Estimated by a model fitted to DFT

* Fm3̄m Th(100)/Pm3̄n W(100) stack: ML-r²SCAN+rVV10 work of separation 4.28 J/m²